tetragonal NbNi9As2 (No. 123) was studied in ML-r2SCAN, where its interband ε2 (1 eV) equals 51.4. Within ML-r2SCAN, tetragonal ZnGaTc4Pd4Pt2 (No. 129) is found to have a highest plasma frequency of 5.22 eV.